Within ML-r2SCAN+rVV10, the YGe(010)/monoclinic ZrO$_{2}$(111) interface is found to have an interfacial dipole of -0.6 eV.
the GaSb(110)/cubic HfO$_{2}$(110) interface, lattice match 3 was studied in ML-r2SCAN+rVV10, where its interfacial dipole equals 1.6 eV.
Fm-3m LiI(100) on P63/mmc K3As(0001) was studied in ML-r2SCAN+rVV10, where its interfacial dipole equals 0.2 eV.
Within ML-r2SCAN+rVV10, the Li$_{2}$ZrF$_{6}$(10$\bar{1}$0)/Al$_{4}$C$_{3}$(0001) interface is found to have an interfacial dipole of -0.9 eV.
Within ML-r2SCAN+rVV10, P63/mmc Er(0001) on I4/mmm Ba4Sb2O(001) is found to have an interfacial dipole of 1.1 eV.
the NdOCl(001)/SnO(001) interface was studied in ML-r2SCAN+rVV10, where its interfacial dipole equals 0.1 eV.
the CsH(110)/cubic GaN(110) interface was studied in ML-r2SCAN+rVV10, where its interfacial dipole equals -3.3 eV.
Within ML-r2SCAN+rVV10, Fd-3m La2Zr2O7(110) on R-3m Sb2Te2Se(0001) is found to have an interfacial dipole of 0.0 eV.
the ScPt$_{3}$(100)/cubic CuI(110) interface was studied in ML-r2SCAN+rVV10, where its interfacial dipole equals 0.4 eV.
Within ML-r2SCAN+rVV10, Fm-3m Rb2S(110) on Pnnm InS(101) is found to have an interfacial dipole of -2.3 eV.
Within ML-r2SCAN+rVV10, the RbI(100)/Al$_{2}$TiO$_{5}$(011) interface is found to have an interfacial dipole of -0.6 eV.
Within ML-r2SCAN+rVV10, F-43m VFeSb(100) on Amm2 BaTiO3(100) is found to have an interfacial dipole of -0.5 eV.
Within ML-r2SCAN+rVV10, the hexagonal CdS(0001)A/ThO$_{2}$(111) interface is found to have an interfacial dipole of 0.4 eV.
Pm-3m BaZrO3(110) on Pm-3m UO3(110), fit 2 was studied in ML-r2SCAN+rVV10, where its interfacial dipole equals -1.0 eV.
Within ML-r2SCAN+rVV10, the Ru$_{4}$Si$_{3}$(001)/Cu$_{2}$ZnSiTe$_{4}$(001) interface is found to have an interfacial dipole of 0.3 eV.
the Li$_{2}$O(111)/Cu$_{2}$O(110) interface was studied in ML-r2SCAN+rVV10, where its interfacial dipole equals -2.1 eV.
the TiGe$_{2}$(111)/tetragonal HfO$_{2}$(101) interface was studied in ML-r2SCAN+rVV10, where its interfacial dipole equals 0.3 eV.
Within ML-r2SCAN+rVV10, P4/nmm PrOI(001) on I4/mmm Ca4As2O(001) is found to have an interfacial dipole of -0.1 eV.
Within ML-r2SCAN+rVV10, the VTc(110)/LaOF(100) interface is found to have an interfacial dipole of 2.9 eV.
the Gd$_{2}$BiO$_{2}$(101)/hexagonal MoTe$_{2}$(0001) interface, lattice match 2 was studied in ML-r2SCAN+rVV10, where its interfacial dipole equals -1.7 eV.
Within ML-r2SCAN+rVV10, P-43m Cu3TaS4(110) on F-43m AlAs(110) is found to have an interfacial dipole of -0.5 eV.
Within ML-r2SCAN+rVV10, the ScNiSb(100)/SrBi$_{2}$O$_{4}$(100) interface is found to have an interfacial dipole of 1.5 eV.
Within ML-r2SCAN+rVV10, P-3m1 SrZn2P2(0001) on Pnma SrZnO2(001) is found to have an interfacial dipole of 1.1 eV.
the RbHoS$_{2}$(10$\bar{1}$4)/ZnSe$_{2}$(110) interface was studied in ML-r2SCAN+rVV10, where its interfacial dipole equals -1.0 eV.
Within ML-r2SCAN+rVV10, P-4m2 InGaP2(100) [zincblende (110)] on Fddd Ag2SeO4(011) is found to have an interfacial dipole of 0.0 eV.
the SiC(100) [F$\bar{4}$3m]/MgPSe$_{3}$(0001) interface was studied in ML-r2SCAN+rVV10, where its interfacial dipole equals 0.6 eV.
Within ML-r2SCAN+rVV10, the LaNbO$_{4}$(110)/AlGa$_{3}$N$_{4}$(010) [wurtzite (11-20)] interface is found to have an interfacial dipole of -2.1 eV.
Within ML-r2SCAN+rVV10, Pnma Sb2Se3(100) on Fd-3m ZnGa2O4(110), fit 2 is found to have an interfacial dipole of -0.6 eV.
the TiSi(001)/RbErS$_{2}$(0001) interface was studied in ML-r2SCAN+rVV10, where its interfacial dipole equals 2.4 eV.
the MoB$_{2}$(10$\bar{1}$4)/SrO(100) interface, lattice match 2 was studied in ML-r2SCAN+rVV10, where its interfacial dipole equals 3.0 eV.
Within ML-r2SCAN+rVV10, the GaS(0001)/MgAl$_{2}$Se$_{4}$(0001) interface is found to have an interfacial dipole of 0.0 eV.
the RuO$_{2}$(110)/SrSe(100) interface was studied in ML-r2SCAN+rVV10, where its interfacial dipole equals 1.3 eV.